Task: estimate the ML-HSEsol result for Mg4CdTe5 (space group I-4).
Answer: static dielectric constant κ 7.7

Q: What does ML-r2SCAN give for SrGeP<sub>4</sub>O<sub>13</sub> (space group P4/mcc, No. 124)?
A: The static dielectric constant κ is 6.6.

Task: estimate the ML-r2SCAN+U and HSE06 result for Sc<sub>2</sub>MnTiO<sub>6</sub> (space group P2<sub>1</sub>/c, No. 14).
Answer: static dielectric constant κ 34.1

Task: estimate the ML-r2SCAN+U, with HSE06's ε∞ result for CsFeO2 (space group R-3m).
Answer: static dielectric constant κ 12.5

Task: estimate the ML-r2SCAN and r2SCAN+rVV10 result for K<sub>2</sub>PdCl<sub>4</sub> (potassium palladium(II) chloride) (space group P4/mmm, No. 123).
Answer: static dielectric constant κ 4.62

Q: What does ML-r2SCAN and r2SCAN+rVV10 give for BaP<sub>2</sub>H<sub>6</sub>C<sub>4</sub>O<sub>10</sub> (space group Pnma, No. 62)?
A: The static dielectric constant κ is 5.11.

Task: estimate the ML-r2SCAN+U and HSE06 result for RhMn2O2(AsO4) (space group Pnma).
Answer: static dielectric constant κ 10.9

Q: What does ML-r2SCAN give for CaYAgSeS<sub>2</sub> (space group C2/m, No. 12)?
A: The static dielectric constant κ is 15.9.

Q: What does ML-r2SCAN+U and HSE06 give for RbBaUO<sub>4</sub> (space group P-31m, No. 162)?
A: The static dielectric constant κ is 15.3.

Q: What does ML-r2SCAN give for Sc<sub>3</sub>BiTe<sub>3</sub>O<sub>3</sub> (space group Ia-3, No. 206)?
A: The static dielectric constant κ is 44.1.

Task: estimate the ML-r2SCAN result for SrHf(AsO<sub>4</sub>)<sub>2</sub> (space group P-3, No. 147).
Answer: static dielectric constant κ 16.5

Q: What does ML-r2SCAN+U, with HSE06's ε∞ give for Ni<sub>4</sub>Nb<sub>2</sub>O<sub>9</sub> (space group P-3c1, No. 165)?
A: The static dielectric constant κ is 14.4.